Estimates, from a fitted model

# ML-estimated band-gap energy [eV]; ML-estimated bulk modulus [GPa]; ML-estimated thermal conductivity λ [W/(m K)]
Ba0.75Sr0.25Li2SnS4, 3.0 38.1 1.57
La0.77Ce0.23P3O9, 7.0 64 3.10
Na2SnSe3, 2.3 21.6 0.97
Tl6Ba(TeO5)2, 2.5 44.4 0.86
In2NiAg2C2S8, 2.0 33.0 0.92
thulium tantalate, 5.1 169 2.88
SbS0.92O0.08Br, 2.1 21.1 0.89
NaCa2.9Cs0.1C2O7F3, 6.8 66 1.40
Lu0.9Gd0.1NbO4, 4.9 180 2.81
CrC2O5, 3.2 38.9 5.2
Al0.67Se1.5O0.5, 2.3 22.9 1.73
Rb2CdW2O6, 1.5 91 2.69
P63mc Al0.64In0.13B0.23N, 4.5 199 7.3
Ge0.95Si0.05O2, 5.0 67 12.2
K0.95Rb0.05HgSb, 0.25 23.2 1.00
KV4H11O16, 3.0 30.8 1.72
Si0.006In0.994P, 1.4 70 40.9
NaSbTe3, 0.76 21.8 0.74
Na3GaSe3, 2.8 24.0 1.17
Al0.75In0.25As, 2.1 71 10.8
Al0.42In0.58P, 2.3 77 13.3
AgSe, 0.8 40.8 2.35
I-42m Mg2InAgS4, 2.8 57 2.00
Al0.84Ga0.16As, 2.2 74 20.4